Estimates, from a fitted model

ML-estimated average volume per atom [Å³]:
CeB₃C₁₅N₉F₁₅ is 15.0
H3Pd2P3PbO9 is 13.0
Ag₄GdCe is 22
Mn₂₃B₆ is 10.3
Cu₁₇Gd₂ is 13.8
Cs₂Sb₄S₇ is 30
Sm₄SiBr₆ is 31
Ru₀.₀₂Re₀.₉₈ is 14.7